Surrogate-model predictions

Calculations on cubic Mg3NF3(100) with a tetragonal PdS(001) overlayer with ML-r2SCAN+rVV10 yield a work of separation per unit area of 1.07 J/m². With ML-r2SCAN+rVV10, we obtain for fcc Al(100) with a tetragonal TiAl(101) overlayer a work of separation per unit area of 3.04 J/m². Calculations on hexagonal Ni3N(10-11) with a fcc Al(100) overlayer with ML-r2SCAN+rVV10 yield a work of separation per unit area of 4.49 J/m². With ML-r2SCAN+rVV10, we obtain for tetragonal YSi2(101) with a tetragonal Ti2N(110) overlayer a work of separation per unit area of 3.8 J/m².